Machine-learning estimates, not calculations

crystal, theory, remark, work of separation [J/m²]
Cu3Au(111) bonded to TaC(001), ML-r2SCAN+rVV10, "this method has passed no lab check, and failed one on pairs that react", 2.2
rhombohedral MoB2(10-14) grown on trigonal Sb2Te(0001), ML-r2SCAN+rVV10, -, 1.2
hexagonal ZrNi3(10-10) grown on tetragonal Sr4As2O(110), ML-r2SCAN+rVV10, this method failed a lab check: work of separation, 1.7
cubic YPt3(100) grown on cubic SrPd2(111), ML-r2SCAN+rVV10, -, 2.8
orthorhombic SrSn(001) grown on tetragonal Tb2O2Te(101), ML-r2SCAN+rVV10, this method failed a lab check: work of separation, 0.9
γ′-Cu3Al(001) grown on hexagonal Hf2S(0001), ML-r2SCAN+rVV10, -, 3.7
body-centered tetragonal In(001) grown on tetragonal InBi(001), ML-r2SCAN+rVV10, -, 0.6
Fd-3m LiZn(100) on P63/mmc V2AlC(10-10), ML-r2SCAN+rVV10, -, 1.9
Fd-3m LaRh2(100) on R-3m B6O(01-12), ML-r2SCAN+rVV10, this method failed a lab check: work of separation, 4
fcc Cu(100) grown on rhombohedral NaLuS2(0001), ML-r2SCAN+rVV10, this method failed a lab check: work of separation, 0.5
hexagonal Hf2S(0001) grown on cubic ZrB12(111), ML-r2SCAN+rVV10, -, 6.3
Cu(001) bonded to RhSi(110), ML-r2SCAN+rVV10, "this method has passed no lab check, and failed one on pairs that react", 2.9
rhombohedral MgAl2Se4(0001) grown on cubic YNiBi(110), ML-r2SCAN+rVV10, -, 0.4
Ag(001) on In2O3(110) (bixbyite structure), ML-r2SCAN+rVV10, this method failed a lab check: a work of adhesion's change between two substrates, 1.3
tetragonal TiAl3(112) grown on orthorhombic Ta3N5(110), ML-r2SCAN+rVV10, this method failed a lab check: work of separation, 1.8
rutile RuO2(100) grown on half-Heusler ZrCoBi(110), ML-r2SCAN+rVV10, this method failed a lab check: work of separation, 3.3
cubic HfRu(100) grown on rhombohedral AgScO2(01-12), ML-r2SCAN+rVV10, this method failed a lab check: work of separation, 3.5
P4/mbm V3B2(100) on P-4m2 InGaSb2(100) [zincblende (110)], ML-r2SCAN+rVV10, this method failed a lab check: work of separation, 2.5
P63/mcm Ti5Si3(10-10) on P21/c TaON(100), ML-r2SCAN+rVV10, this method failed a lab check: work of separation, 3
Pca21 PtGeSe(010) on P212121 As2O5(100), ML-r2SCAN+rVV10, -, 0.9
cubic Ir(100) grown on CrB-type NiB(111), ML-r2SCAN+rVV10, -, 4.9
cubic TmMg(100) grown on trigonal Hf2N2S(0001), ML-r2SCAN+rVV10, this method failed a lab check: work of separation, 2.5
Im-3m Nb(100) on Pnma BiCuS2(001), ML-r2SCAN+rVV10, this method failed a lab check: work of separation, 3.8
L21 Co2MnAl(110) grown on cubic SrHg(100), ML-r2SCAN+rVV10, -, 2.2
tetragonal Ti2N(111) grown on hexagonal Hf3Al3C5(0001), ML-r2SCAN+rVV10, -, 3.1
orthorhombic PdSi(011) grown on orthorhombic Co2Si(100), ML-r2SCAN+rVV10, -, 4.1
P63/mmc TiSe(10-10) on P21/m TaS3(10-2), ML-r2SCAN+rVV10, -, 0.9
cubic VN(100) grown on cubic GaAs(110), ML-r2SCAN+rVV10, this method failed a lab check: work of separation, 0.8
hexagonal Nb2AlC(0001) grown on cubic SiC2N4(111), ML-r2SCAN+rVV10, this method failed a lab check: work of separation, 2.3
Pm-3m FeRh(100) on Fd-3m ZnGa2O4(100), ML-r2SCAN+rVV10, this method failed a lab check: work of separation, 3.3
hexagonal Dy(0001) grown on cubic SiGe(110), ML-r2SCAN+rVV10, this method failed a lab check: work of separation, 3
Amm2 BaTiO3(100) on Pm-3m Mg3NF3(100), ML-r2SCAN+rVV10, -, 3